Surrogate-model predictions

Calculations on substitutional boron on the zirconium site next to substitutional germanium on the hafnium site in ordered Hf0.5Zr0.5O2 [Pc] (an ordered alloy) with ML-predicted hybrid DFT (HSE06) yield an Eb (positive means attraction) for B_Zr^{2-} + Ge_Hf^{2-} → (B_Zr–Ge_Hf)^{4-} of 0.1 eV. Calculations on substitutional lithium on the hafnium site next to substitutional sodium on the hafnium site in baddeleyite-type HfO2 with estimated hybrid DFT (HSE06) (remark: shallow levels aren't counted) yield a double acceptor level (-/2-) above Ev of 1.26 eV. Calculations on a calcium-vacancy complex in diamond (C) with estimated hybrid DFT (HSE06) yield an Eb (positive means attraction) for Ca_C^{0} + V_C^{-} → (Ca_C–V_C)^{-} of 9.56 eV. Calculations on Nb on Zn's site next to Re on Zn's site in ZnTe [F-43m] with ML-estimated hybrid DFT (HSE06) yield an Eb (positive means attraction) for Nb_Zn^{+} + Re_Zn^{+} → (Nb_Zn–Re_Zn)^{2+} of -0.09 eV. With surrogate hybrid DFT (HSE06), we obtain for substitutional fluorine on the arsenic site next to the hydrogen interstitial in AsGa an Eb (positive means attraction) for F_As^{0} + H_i^{+} → (F_As–H_i)^{+} of 1.96 eV. With ML-predicted hybrid DFT (HSE06), we obtain for substitutional niobium on the zinc site next to substitutional silicon on the zinc site in GaInO4Zn [P2/m] (an ordered alloy) an Eb (positive means attraction) for EF at midgap of -1.41 eV. Calculations on substitutional carbon on the titanium site next to substitutional gallium on the oxygen site in antiferrodistortive O3SrTi with surrogate hybrid DFT (HSE06) yield an Eb (positive means attraction) for EF at midgap of 2.07 eV. With surrogate DFT (r2SCAN), we obtain for interstitial zirconium (Zr_i) diffusion in InP (q = +1) a migration barrier of 1.73 eV. With ML-estimated hybrid DFT (HSE06), we obtain for Si on C's site next to Zr on Si's site in 4H-SiC [P63mc] an Eb (positive means attraction) for Si_C^{+} + Zr_Si^{0} → (Si_C–Zr_Si)^{+} of 0.53 eV. Calculations on substitutional cadmium on the indium site next to substitutional sulfur on the oxygen site in cubic In2O3 with ML-hybrid DFT (HSE06) (remark: shallow levels aren't counted) yield a transition level (3+/+) above Ev of 1.37 eV. With ML-hybrid DFT (HSE06), we obtain for substitutional iron on the magnesium site next to a magnesium vacancy in MgO (remark: shallow levels aren't counted) a double acceptor level (-/2-) above Ev of 4.34 eV. Calculations on N on Si's site next to interstitial Cu in diamond cubic Si [Fd-3m] with ML-predicted hybrid DFT (HSE06) yield an Eb (positive means attraction) for neutral defects of 1.62 eV. Calculations on Cl on O's site next to interstitial Li in wurtzite ZnO [P63mc] with estimated hybrid DFT (HSE06) yield an Eb (positive means attraction) for Cl_O^{+} + Li_i^{+} → (Cl_O–Li_i)^{2+} of -0.43 eV. Calculations on substitutional indium on the zirconium site next to the chlorine interstitial in monoclinic O2Zr [P2_1/c] with estimated hybrid DFT (HSE06) yield an Eb (positive means attraction) for neutral defects of 2.42 eV. With ML-predicted hybrid DFT (HSE06), we obtain for C on O's site next to interstitial N in rutile SnO2 [P42/mnm] an Eb (positive means attraction) for neutral defects of 3.02 eV. Calculations on substitutional silver on the zinc site next to substitutional magnesium on the zinc site in zinc-blende SZn [F-43m] with surrogate hybrid DFT (HSE06) yield an Eb (positive means attraction) for Ag_Zn^{-} + Mg_Zn^{0} → (Ag_Zn–Mg_Zn)^{-} of 0.06 eV. Calculations on substitutional silver on the silicon site next to substitutional nitrogen on the oxygen site in quartz (O2Si) [P3_221] with ML-estimated hybrid DFT (HSE06) yield an Eb (positive means attraction) for Ag_Si^{2-} + N_O^{-} → (Ag_Si–N_O)^{3-} of -0.41 eV. Calculations on interstitial bromine (Br_i) diffusion in La2O3 [P-3m1] (hexagonal, q = +1) with ML-estimated hybrid DFT (HSE06) yield a migration barrier of 1.22 eV. Calculations on substitutional manganese on the gallium site next to the vanadium interstitial in GaN with ML-predicted hybrid DFT (HSE06) yield an Eb (positive means attraction) for neutral defects of 2.72 eV. With estimated hybrid DFT (HSE06), we obtain for substitutional carbon on the nitrogen site next to substitutional carbon on the nitrogen site in β-N4Si3 (remark: shallow levels aren't counted) a double donor level (2+/+) above Ev of 0.85 eV. With ML-predicted DFT (r2SCAN), we obtain for vacancy-assisted diffusion of substitutional hafnium on titanium sites in NTi a migration barrier of 4.52 eV. With ML-estimated hybrid DFT (HSE06), we obtain for F on O's site next to interstitial Cu in alpha-Al2O3 [R-3c] an Eb (positive means attraction) for neutral defects of 3.06 eV. With estimated DFT (r2SCAN), we obtain for interstitial antimony (Sb_i) diffusion in AlN (q = +1) a migration barrier of 1.52 eV. With surrogate hybrid DFT (HSE06), we obtain for substitutional germanium on the boron site next to the hydrogen interstitial in hexagonal BN an Eb (positive means attraction) for Ge_B^{-} + H_i^{-} → (Ge_B–H_i)^{2-} of -0.45 eV. With ML-estimated hybrid DFT (HSE06), we obtain for substitutional manganese on the germanium site next to the copper interstitial in argutite (GeO2) an Eb (positive means attraction) for Mn_Ge^{-} + Cu_i^{+} → (Mn_Ge–Cu_i)^{0} of 1.08 eV. Calculations on substitutional chlorine on the tellurium site next to substitutional zirconium on the cadmium site in CdTe with ML-hybrid DFT (HSE06) yield an Eb (positive means attraction) for Cl_Te^{+} + Zr_Cd^{0} → (Cl_Te–Zr_Cd)^{+} of 0.46 eV. Calculations on substitutional niobium on the aluminum site next to the fluorine interstitial in rhombohedral perovskite AlLaO3 with estimated hybrid DFT (HSE06) yield an Eb (positive means attraction) for Nb_Al^{2+} + F_i^{0} → (Nb_Al–F_i)^{2+} of 0.29 eV. Calculations on interstitial yttrium (Y_i) diffusion in O2Ti [P4_2/mnm] (rutile, q = +3) with estimated DFT (r2SCAN) yield a migration barrier of 1.46 eV.